Values estimated by a neural network for known or invented materials (not calculations):

ML-r²SCAN with HSE06 band edges gives Cl(O) in Bi4V2O11 [P-1] (at the defect's most favorable μ limit) (remark: further charges may be stable) a defect formation energy E^f for a mid-gap Fermi level of 1.14 eV.